Task: estimate the ML-HSE06 hybrid DFT result for rhombohedral SrAlGeO₃(BO₃) in R-3, no. 148.
Answer: predicted band-gap energy 6.20 eV

Task: estimate the ML-r2SCAN meta-GGA result for the (0001) surface plane of trigonal Li₂Y₃B₄ in P-3m1, no. 164.
Answer: surface energy σ 0.44 J/m^2

Q: What does ML-HSE06 hybrid DFT give for the Y_Cd defect in hexagonal CdS in P6₃mc, no. 186 (remark: further charges may be stable)?
A: The (+1/0) CTL above the VBM is 2.16 eV.

Q: What does ML-r²SCAN with HSE06 band edges give for the Cr_Ga defect in tetragonal FeGa₃ in P4₂/mnm, no. 136 (in the growth that favours it most) (remark: further charges may be stable)?
A: The midgap formation energy is 1.54 eV.